Estimates for ideal, clean interfaces

## YPt2 (111) (Fd-3m)/ScPd3 (111) (Pm-3m) stack
estimated r2SCAN+rVV10 results
separation work: 3.42 J/m²

## Mo3Ge (100) (Pm-3n)/HgI2 (001) (P42/nmc) stack
estimated r2SCAN+rVV10 results
remark: this method failed a lab check: work of separation
separation work: 1.66 J/m²

## ZrC (100) (Fm-3m)/CuAu3 (111) (Pm-3m) stack
estimated r2SCAN+rVV10 results
separation work: 2.18 J/m²

## ZrSi2 (010) (Cmcm)/Tb (0001) (P63/mmc) stack
estimated r2SCAN+rVV10 results
separation work: 3.52 J/m²

## MgGeAs2 (110) (I-42d)/ThCl4 (101) (I41/amd) stack
estimated r2SCAN+rVV10 results
separation work: 0.41 J/m²

## Hf5Al3N (10-10) (P63/mcm)/CaZrO3 (001) (Pnma) stack
estimated r2SCAN+rVV10 results
remark: this method failed a lab check: work of separation
separation work: 1.82 J/m²

## Ti5Si3 (10-10) (P63/mcm)/TiAlN2 (001) (P4/mmm) [rock salt (100)] stack
estimated r2SCAN+rVV10 results
separation work: 3.4 J/m²

## HgI2 (001) (P42/nmc)/GaAs (100) (F-43m) stack
estimated r2SCAN+rVV10 results
separation work: 0.25 J/m²

## Cu3TaSe4 (110) (P-43m)/SrSnO3 (001) (Pnma) stack
estimated r2SCAN+rVV10 results
separation work: 0.97 J/m²

## InSb (110) (F-43m)/Li2Te (110) (Fm-3m) stack
estimated r2SCAN+rVV10 results
separation work: 0.74 J/m²

## BN (110) (F-43m)/Bi2Se3 (0001) (R-3m) stack
estimated r2SCAN+rVV10 results
separation work: 0.33 J/m²

## Au (100) (Fm-3m)/PtAs2 (100) (Pa-3) stack
estimated r2SCAN+rVV10 results
remark: this method failed a lab check: work of separation
separation work: 2.05 J/m²

## Mg2SiO4 (010) (Pnma)/TiO2 (100) (P42/mnm) stack
estimated r2SCAN+rVV10 results
separation work: 1.61 J/m²

## PtSn (10-11) (P63/mmc)/Ti4O5 (101) (I4/m) stack
estimated r2SCAN+rVV10 results
separation work: 3.35 J/m²

## Au(001) on MoO3(100) (molybdite structure)
estimated r2SCAN+rVV10 results
remark: this method failed a lab check: a work of adhesion's change between two substrates
ideal work of separation (W_sep): 0.5 J/m²

## Ni3N (0001) (P6322)/MgGeP2 (110) (I-42d) stack
estimated r2SCAN+rVV10 results
remark: this method failed a lab check: work of separation
separation work: 2.88 J/m²

## Ir4Si5 (001) (P21/m)/Ti3Se4 (11-20) (P63/m) stack
estimated r2SCAN+rVV10 results
separation work: 1.22 J/m²

## YSi (001) (Cmcm)/CaCd2Sb2 (0001) (P-3m1) stack
estimated r2SCAN+rVV10 results
remark: this method failed a lab check: work of separation
separation work: 1.35 J/m²

## Cu (100) (Fm-3m)/CdS (10-10) (P63mc) stack
estimated r2SCAN+rVV10 results
remark: this method failed a lab check: work of separation
separation work: 1.41 J/m²

## Ti2C (100) (Fd-3m)/LaSeF (10-10) (P63/mmc) stack
estimated r2SCAN+rVV10 results
remark: this method failed a lab check: work of separation
separation work: 1.13 J/m²

## P63/mmc Ti3Al(20-21) on P63/mmc Cd(10-10)
estimated r2SCAN+rVV10 results
separation work: 2.51 J/m²

## LiGa (111) (Fd-3m)/TbHg (100) (Pm-3m) stack
estimated r2SCAN+rVV10 results
separation work: 1.79 J/m²

## CaZrO3 (100) (Pnma)/AgScO2 (0001) (R-3m) stack
estimated r2SCAN+rVV10 results
separation work: 0.94 J/m²

## AgMg (110) on a Si3N4 (10−10) (α-silicon nitride type) substrate
estimated r2SCAN+rVV10 results
remark: this method failed its lab check
ideal work of separation (W_sep): 2.22 J/m²